film of a-Ta0.9Nb0.1O2.14N0.24 on Si | ML-r2SCAN with hybrid band edges (remark: a learned potential made the glass; this method failed a lab check) | CBO (Ta0.9Nb0.1O2.14N0.24 relative to Si) 0.4 eV
WZn2O4 (C2/c, No. 15), I_O center, at the defect's most favorable μ limit | ML-r2SCAN with HSE06 band edges (remark: further charges may be stable) | ΔHf (EF = E_VBM + Eg/2) 2.3 eV